Properties predicted by machine learning (not calculations)

We ran ML-r2SCAN on a largely disordered Mg3Mo/a-ZrO2 stack (remark: a learned potential made the glass) and found that its unrelaxed Wad is 2.83 J/m².
When a largely disordered CdCa/a-HfO2 stack, interfacial oxygen 2 nm⁻² is calculated with ML-r2SCAN (remark: a learned potential made the glass), the unrelaxed Wad is 3.11 J/m².
When a Pt3Co/a-HfO2 stack, interfacial oxygen 2 nm⁻² is calculated with ML-r2SCAN (remark: a learned potential made the glass), the unrelaxed Wad is 2.04 J/m².
We ran ML-r2SCAN on Tc3Ag on amorphous HfSiO4 (remark: a learned potential made the glass) and found that its unrelaxed Wad is 0.73 J/m².
We ran ML-r2SCAN on a Mg3Ti/a-HfO2 stack (remark: a learned potential made the glass) and found that its unrelaxed Wad is 2.04 J/m².
We ran ML-r2SCAN on an In3Ti/a-ZrO2 stack (remark: a learned potential made the glass) and found that its unrelaxed Wad is 1.11 J/m².
When a RuSb/a-HfO2 stack is calculated with ML-r2SCAN (remark: a learned potential made the glass), the unrelaxed Wad is 0.20 J/m².
We ran ML-r2SCAN on crystalline Zr3NbC4 on amorphous Al2O3 (remark: a learned potential made the glass) and found that its unrelaxed Wad is 1.38 J/m².
We ran ML-r2SCAN on a crystalline Ru3Pb/a-Al2O3 stack (remark: a learned potential made the glass) and found that its unrelaxed Wad is 0.74 J/m².
When a MgTa/a-ZrO2 stack, interfacial oxygen 4.5 nm⁻² is calculated with ML-r2SCAN (remark: a learned potential made the glass), the unrelaxed Wad is 3.28 J/m².
We ran ML-r2SCAN on IrW on amorphous Al2O3 (remark: a learned potential made the glass) and found that its unrelaxed Wad is 2.32 J/m².
We ran ML-r2SCAN on a Pb3Ta/a-SiO2 stack (remark: a learned potential made the glass) and found that its unrelaxed Wad is 0.04 J/m².
When Ni3Ga on amorphous HfSiO4 is calculated with ML-r2SCAN (remark: a learned potential made the glass), the unrelaxed Wad is 0.78 J/m².
When a crystalline AuHf/a-ZrO2 stack is calculated with ML-r2SCAN (remark: a learned potential made the glass), the unrelaxed Wad is 3.94 J/m².
We ran ML-r2SCAN on a CaNi/a-ZrO2 stack (remark: a learned potential made the glass) and found that its unrelaxed Wad is 2.80 J/m².
We ran ML-r2SCAN on a crystalline IrNi/a-Al2O3 stack, interfacial oxygen 4.5 nm⁻² (remark: a learned potential made the glass) and found that its unrelaxed Wad is 1.56 J/m².